Properties predicted by machine learning for possibly hypothetical materials (not calculations):

ML-r2SCAN predicts that W<sub>3</sub>Co<sub>3</sub>Ti<sub>2</sub>NO in F222 has an average acoustic velocity of 3.57 km s⁻¹. ML-r2SCAN gives Sn<sub>4</sub>PdYAs in P4/mmm a modulus of elasticity in tension of 61 GPa.